ML-DFT-r2SCAN gives a (0 1 0)-oriented Mg$_{2}$GaAlSe$_{5}$ surface (Ima2) an E$_{vac}$ − E$_{VBM}$ of 5.86 eV.

ML-DFT-r2SCAN predicts that RhB (P4/mmm) (remark: without LO-TO splitting) has an ω$_{max}$(Γ) of 520 cm^-1.

ML-r2SCAN with hybrid band edges predicts that the a-Ta$_{0.9}$Si$_{0.1}$O$_{2.45}$–InGaSb$_{2}$ interface (remark: a learned potential made the glass; this method failed a lab check) has an electron barrier height of 2.03 eV.

ML-DFT-r2SCAN gives V$_{\mathrm{Re}}^{0}$ in Rb$_{4}$Re$_{2}$O$_{9}$ (P1) (Re-rich regime) a defect formation enthalpy ΔH$_{f}$ of 9.18 eV.